ML-r²SCAN+rVV10 predicts that iridium(001) bonded to Ti-terminated 211 MAX-structured Ti$_{2}$GaC(0001) (remark: this method failed a lab check) has a work of separation of 6.59 J/m².

ML-r²SCAN+rVV10 predicts that magnesium(0001) bonded to Pb-terminated tetragonal perovskite-structured lead titanate (100) (remark: this method failed a lab check) has a work of separation of 0.60 J/m².

ML-r²SCAN+rVV10 predicts that platinum(001) bonded to rock salt-structured vanadium nitride (110) (remark: this method failed a lab check) has a work of separation of 3.66 J/m².

ML-r²SCAN+rVV10 predicts that silver(111) bonded to ζ-Fe2N-structured divanadium carbide (110) (remark: this method failed a lab check) has a work of separation of 2.54 J/m².

ML-r²SCAN+rVV10 predicts that palladium(111) bonded to alumina(0001) (corundum type) (remark: this method failed a lab check) has a work of separation of 1.30 J/m².

ML-r²SCAN+rVV10 gives Cu(111) on ZrO2(−111) (baddeleyite structure) (remark: this method failed a lab check) a work of separation of 0.98 J/m².

ML-r²SCAN+rVV10 gives osmium(0001) bonded to bismite-structured bismuth oxide (−101) (remark: this method failed a lab check) a work of separation of 1.33 J/m².

ML-r²SCAN+rVV10 predicts that indium(101) bonded to delafossite-structured PtCoO$_{2}$(11−20) (remark: this method failed a lab check) has a work of separation of 1.97 J/m².

ML-r²SCAN+rVV10 predicts that yttrium(0001) bonded to rock salt-structured hafnium nitride (110) (remark: this method failed a lab check) has a work of separation of 3.60 J/m².

ML-r²SCAN+rVV10 predicts that Ta(110) on TiSi(001) (FeB structure) (remark: this method failed a lab check) has a work of separation of 4.01 J/m².

ML-r²SCAN+rVV10 gives Pb(001) on SrSnO3(001) (orthorhombic perovskite structure) (remark: this method failed a lab check) a work of separation of 0.73 J/m².

ML-r²SCAN+rVV10 gives osmium(0001) bonded to SrO-terminated cubic perovskite-structured strontium titanate (001) (remark: this method failed a lab check) a work of separation of 0.82 J/m².

ML-r²SCAN+rVV10 gives rhodium(111) bonded to N-terminated δ-MoN-structured molybdenum mononitride (11−20) (remark: this method failed a lab check) a work of separation of 2.57 J/m².

ML-r²SCAN+rVV10 gives Bi(0001) on Pt-ended PtCoO2(0001) (delafossite structure) (remark: this method failed a lab check) a work of separation of 2.80 J/m².

ML-r²SCAN+rVV10 predicts that Al3Sc(111) on V-ended SrVO3(001) (cubic perovskite structure) (remark: this method failed a lab check) has a work of separation of 2.11 J/m².

ML-r²SCAN+rVV10 predicts that nickel monoaluminide (110) bonded to cubic perovskite-structured potassium magnesium fluoride (110) (remark: this method failed a lab check) has a work of separation of 0.61 J/m².

ML-r²SCAN+rVV10 predicts that platinum(001) bonded to CrB-structured niobium monoboride (010) (remark: this method failed a lab check) has a work of separation of 5.48 J/m².

ML-r²SCAN+rVV10 gives NiAl(110) on BaO(110) (rock salt structure) (remark: this method failed a lab check) a work of separation of 1.39 J/m².

ML-r²SCAN+rVV10 gives cadmium(0001) bonded to Si-terminated W5Si3-structured pentamolybdenum trisilicide (110) (remark: this method failed a lab check) a work of separation of 1.38 J/m².

ML-r²SCAN+rVV10 gives rhenium(0001) bonded to Sc-terminated aluminium diboride-structured scandium diboride (11−21) (remark: this method failed a lab check) a work of separation of 2.99 J/m².

ML-r²SCAN+rVV10 predicts that CuZn(110) bonded to rock salt-structured lithium fluoride (110) (remark: this method failed a lab check) has a work of separation of 0.48 J/m².

ML-r²SCAN+rVV10 gives scandium(0001) bonded to gallium oxide (01−12) (corundum type) (remark: this method failed a lab check) a work of separation of 3.87 J/m².

ML-r²SCAN+rVV10 predicts that aluminum(001) bonded to CuAl2-structured dinickel boride (101) (remark: this method failed a lab check) has a work of separation of 3.94 J/m².

ML-r²SCAN+rVV10 predicts that lanthanum(001) bonded to orthorhombic perovskite-structured sodium tantalate (001) (remark: this method failed a lab check) has a work of separation of 1.85 J/m².

ML-r²SCAN+rVV10 predicts that gold(001) bonded to rock salt-structured niobium carbide (110) (remark: this method failed a lab check) has a work of separation of 2.83 J/m².

ML-r²SCAN+rVV10 predicts that Al(111) on In2O3(01−12) (corundum structure) (remark: this method failed a lab check) has a work of separation of 1.93 J/m².

ML-r²SCAN+rVV10 predicts that lead(111) bonded to scheelite-structured YLF(101) (remark: this method failed a lab check) has a work of separation of 0.27 J/m².

ML-r²SCAN+rVV10 predicts that Ag(111) on SiO2(101) (α-cristobalite structure) (remark: this method failed a lab check) has a work of separation of 0.30 J/m².

ML-r²SCAN+rVV10 predicts that gallium(010) bonded to hafnium oxide (110) (polar orthorhombic hafnia type) (remark: this method failed a lab check) has a work of separation of 1.17 J/m².

ML-r²SCAN+rVV10 gives palladium(111) bonded to rhenium trioxide-structured rhenium trioxide (110) (remark: this method failed a lab check) a work of separation of 0.73 J/m².

ML-r²SCAN+rVV10 gives chromium(110) bonded to Hf-terminated orthorhombic perovskite-structured strontium hafnate (101) (remark: this method failed a lab check) a work of separation of 1.87 J/m².

ML-r²SCAN+rVV10 gives iridium(001) bonded to CuAl2-structured ditungsten boride (101) (remark: this method failed a lab check) a work of separation of 6.01 J/m².